Surrogate-model predictions for materials that may not exist:

[ML-r²SCAN] crystalline Ti3ScN4 in contact with HfSiO4 (remark: a learned potential made the glass; this method failed a lab check): effective work function = 3.9 eV
[ML-r²SCAN] Bi3Pt on amorphous SiO2 (remark: a learned potential made the glass; this method failed a lab check): effective work function = 4.0 eV
[ML-r²SCAN] Sr3Mg in contact with ZrO2 (remark: a learned potential made the glass; this method failed a lab check): effective work function = 3.5 eV
[ML-r²SCAN] Mg3Ca in contact with SiO2 (remark: a learned potential made the glass; this method failed a lab check): effective work function = 3.1 eV
[ML-r²SCAN] largely disordered PtZr on amorphous Al2O3 with 2 O/nm² between them (remark: a learned potential made the glass; this method failed a lab check): effective work function = 3.8 eV
[ML-r²SCAN] crystalline HfRe in contact with HfO2, with 4.5 O/nm² at the interface (remark: a learned potential made the glass; this method failed a lab check): effective work function = 3.8 eV
[ML-r²SCAN] Ru3Bi in contact with ZrO2 (remark: a learned potential made the glass; this method failed a lab check): effective work function = 4.4 eV
[ML-r²SCAN] CuRe on amorphous ZrO2 with 4.5 O/nm² between them (remark: a learned potential made the glass; this method failed a lab check): effective work function = 4.7 eV
[ML-r²SCAN] Sn3Tc in contact with HfSiO4 (remark: a learned potential made the glass; this method failed a lab check): effective work function = 4.4 eV
[ML-r²SCAN] largely disordered Al3Lu in contact with ZrO2 (remark: a learned potential made the glass; this method failed a lab check): effective work function = 3.6 eV
[ML-r²SCAN] Tl3Rh on amorphous HfO2 (remark: a learned potential made the glass; this method failed a lab check): effective work function = 3.9 eV
[ML-r²SCAN] crystalline Mo3Rh in contact with Al2O3 (remark: a learned potential made the glass; this method failed a lab check): effective work function = 4.4 eV